Crystal  Space group  Theory  Remark  Result
Ra2HfO3  Immm  ML-r2SCAN meta-GGA  -  formation enthalpy -2.8 eV per atom
amorphous Ta65As35 oxide  -  an ML model of a learned potential  -  density 5.5 g/cm³
GaSb/In0.375Al0.5Ga0.125As interface, (001) orientation, at the in-plane lattice constant of Zn0.5625Mg0.4375Se  -  ML-HSE06 + spin-orbit coupling  this method failed a lab check  valence band offset ΔEv (positive if lower in the second layer) 1.2 eV
GaPd3Sr2(10-12) surface  No. 194  ML-r2SCAN meta-GGA  -  E_surf 0.8 J/m²